Approximate values from a learned model for possibly hypothetical materials:

Bi2GeO5(100) (Cmc2_1)/HfO2(100) (P4_2/nmc) interface / ML-r²SCAN+rVV10 (remark: this method failed a lab check) / work of separation: 1.68 J/m²